Estimates for ideal, clean interfaces

B-terminated AlB₂(0001) with an Ir(001) overlayer | ML-estimated r²SCAN+rVV10 (remark: this method has passed no lab check, and failed one on pairs that react) | ideal work of separation (W_sep): 4.55 J/m2
F-43m CdS(110) on Pmc21 InGaN2(100) [wurtzite (11-20)] | ML-estimated r²SCAN+rVV10 | separation work: 1.06 J/m2